Estimates, from a fitted model

Each compound, then its ML-estimated lattice constant a [Å]
Rb2NaPO4 (space group I-42m, tetragonal), 7.6
NiLu2O4 (space group Fd-3m, cubic), 6.6
Co1.08Te0.74Se0.26 (space group P4/nmm, tetragonal), 4.49
Hf5Si3 (space group P63/mcm), 7.6
ReC2Cl2O2 (space group R-3), 9.9
Y0.9Ni0.1 (space group P63/mmc), 10.3
Pr5B2O5 (space group P4/ncc), 6.4
Mn3Zn0.62Cu0.38N0.95 (space group Pm-3m, cubic), 4.13
Cs3MoF6 (space group P-31m, trigonal), 8.8
LaO0.72F0.28BiSSe (space group P4/nmm, tetragonal), 4.07
GdWO4 (space group I41/amd, tetragonal), 6.5
Tb4Ge2S3O7 (space group I41/amd, tetragonal), 10.5
Ag0.25Tl0.75S (space group I41/a, tetragonal), 8.9
GdInCo4 (space group F-43m, cubic), 6.4
ErHSe (space group P-6m2, hexagonal), 3.90
BaSr2V2O8 (space group R-3m, rhombohedral), 5.70
Gd2ScSbO7 (space group Fd-3m), 10.2
SmCl3O12 (space group P63/m, hexagonal), 8.8
ScAu4Sn (space group F-43m, cubic), 7.1
Ca2.98Y1.02Bi3 (space group I-43d, cubic), 8.9
ZnCu2GeSe3.3S0.7 (space group I-42m, tetragonal), 5.43
Ca3.4Sm0.6Bi3 (space group I-43d, cubic), 9.9
Ta5In3 (space group P4/mmm, tetragonal), 4.40
CdHg(SZrN)4 (space group I-4, tetragonal), 9.3